ML estimates for real and hypothetical materials (not calculations):

We ran ML-BEEF-vdW, on RPBE's structures on a (131) slab of RuMn7O16 in No. 65 and found that its adsorption energy of H by BEEF-vdW is -1.50 eV. We ran ML-RPBE on the (11-20) surface of SrCaTh12Al10Pd in R3m and found that its adsorption energy of CH3 by RPBE is 0.15 eV. When a (310) slab of Zn2Pt6Li in No. 136 is calculated with an ML model of the study of adsorption in HSE06 (starting from r2SCAN's structures), the adsorption energy of N by HSE06 is 0.27 eV. We ran ML-RPBE on a (001) slab of Ir4RhTa5 in No. 8 and found that its adsorption energy of H by RPBE is -0.61 eV.